{"formula": "(10-1) TaCr5C6 surface", "sg": "No. 12", "xc": "ML-r2SCAN", "E_vac − E_F [eV]": 4.4}
{"formula": "Ta5B6 contact to Si (111), with Sr segregated at the interface", "xc": "ML-r²SCAN with HSE06 band edges", "remark": "this method failed a lab check", "n-type barrier height [eV]": 0.4}
{"formula": "ordered Zr0.75Hf0.25N", "sg": "No. 14", "xc": "ML-PBEsol + spin-orbit coupling", "electron-phonon resistivity at 300 K [μΩ cm]": 15}
{"formula": "TeO2 (tellurium(IV) oxide)", "sg": "No. 19", "case": "(010) slab, from the bulk band edges", "xc": "ML-r2SCAN", "ionisation energy [eV]": 6.5}
{"formula": "Ba2NbWO6", "sg": "No. 10", "case": "at 300 kelvin", "xc": "ML-r²SCAN+U", "lattice thermal conductivity κ_pure of isotopically pure material [W m-1 K-1]": 6}
{"formula": "Zr3Ir on GaN(0001)", "xc": "ML-r²SCAN with HSE06 band edges", "remark": "this method failed a lab check", "n-type barrier height [eV]": 0.7}
{"formula": "LiIn5Se8", "sg": "F-43m", "xc": "ML-r2SCAN", "remark": "without LO-TO splitting", "top zone-centre optical mode [cm⁻¹]": 290}
{"formula": "amorphous B0.79Zn0.21O0.947N0.299", "xc": "ML-r²SCAN+rVV10", "remark": "a learned potential made the glass", "Young's modulus [GPa]": 67}
{"formula": "amorphous Sb9As6S85", "xc": "ML-r²SCAN+D3", "remark": "a learned potential made the glass", "E_form [eV per atom]": 0.0}
{"formula": "La3BiSe2", "sg": "No. 71", "xc": "ML-r²SCAN+rVV10", "shear modulus [GPa]": 34}
{"formula": "Sr4PdBi8", "sg": "No. 25", "xc": "ML-r²SCAN+rVV10", "compression modulus [GPa]": 40}
{"formula": "PdAuZnIn", "sg": "F-43m", "xc": "ML-r2SCAN", "plasma energy ħω_p [eV]": 8.6}
{"formula": "Sr6Au(CN2)2N3", "sg": "No. 18", "xc": "ML-HSE06", "estimated band gap E_g [eV]": 2.0}
{"formula": "Sc4GaDyS9", "sg": "Aea2", "xc": "ML-r2SCAN", "remark": "4f levels left out", "estimated band gap E_g [eV]": 1.9}
{"formula": "LaZr4In6", "sg": "Imm2", "xc": "ML-r2SCAN", "estimated band gap E_g [eV]": 0.0}
{"formula": "Y2HfB6Te2O18", "sg": "I-42d", "case": "neutral O vacancy, O-rich", "xc": "ML-r2SCAN", "formation enthalpy [eV]": 4.0}